ML estimates for known or invented materials:

We ran ML-r2SCAN+U+rVV10 on Cs3Al2Br9 [P6_3/mmc] (300 K) and found that its κL at 100 nm grain size is 0.359 W/mK.

When BaIn2P2 [P2_1/c] (300 K) is calculated with ML-r2SCAN, the κL at 100 nm grain size is 1.72 W/mK.

When BiSnBTe4 [P2_1] (300 K) is calculated with ML-r2SCAN+rVV10, the κL at 100 nm grain size is 0.56 W/mK.

When GdNb3O9 [C2/m] (300 K) is calculated with ML-r2SCAN, the κL at 100 nm grain size is 2.80 W/mK.